Estimated by a model fitted to DFT

Task: estimate the estimated r2SCAN+rVV10 result for AuZn (110) (Pm-3m) on a CuCl (110) (F-43m) substrate (remark: this method failed a lab check: work of separation).
Answer: work of interfacial separation 0.89 J/m^2

Q: What does estimated r2SCAN+rVV10 give for F-43m SiC(100) on P42/mnm MgF2(100)?
A: The work of interfacial separation is 0.64 J/m^2.

Q: What does estimated r2SCAN+rVV10 give for CoAl (110) on top of NaTaO3 (120) (remark: this method failed a lab check: a work of adhesion's change between two substrates)?
A: The work of separation (WoS) is 0.86 J/m^2.

Task: estimate the estimated r2SCAN+rVV10 result for DyCl3 (010) (Cmcm) on a SnO2 (110) (P42/mnm) substrate.
Answer: work of interfacial separation 0.41 J/m^2

Task: estimate the estimated r2SCAN+rVV10 result for Sn (101) (I41/amd) on a SrAs (10-10) (P-62m) substrate (remark: this method failed a lab check: work of separation).
Answer: work of interfacial separation 1.14 J/m^2

Task: estimate the estimated r2SCAN+rVV10 result for Ru5Si3 (110) (Pbam) on a RbBr (110) (Fm-3m) substrate (remark: this method failed a lab check: work of separation).
Answer: work of interfacial separation 0.69 J/m^2

Task: estimate the estimated r2SCAN+rVV10 result for Ca (111) on top of 4H-structured SiC (11−20) (remark: this method failed its lab check).
Answer: work of separation (WoS) 2.47 J/m^2

Q: What does estimated r2SCAN+rVV10 give for Sm (0001) (P63/mmc) on a K3Sb (10-10) (P63/mmc) substrate (remark: this method failed a lab check: work of separation)?
A: The work of interfacial separation is 0.49 J/m^2.

Q: What does estimated r2SCAN+rVV10 give for Pm-3m Ni3Si(111) on Fm-3m Cu(110)?
A: The work of interfacial separation is 3.31 J/m^2.

Q: What does estimated r2SCAN+rVV10 give for I41/amd Mo2N(001) on Fm-3m SrS(100) (remark: this method failed a lab check: work of separation)?
A: The work of interfacial separation is 1.05 J/m^2.

Q: What does estimated r2SCAN+rVV10 give for Fm-3m Co2MnSi(111) on P6/mmm YSi2(11-20)?
A: The work of interfacial separation is 4.24 J/m^2.

Q: What does estimated r2SCAN+rVV10 give for Fm-3m SrO(100) on C2/m BaBiO3(10-1)?
A: The work of interfacial separation is 0.65 J/m^2.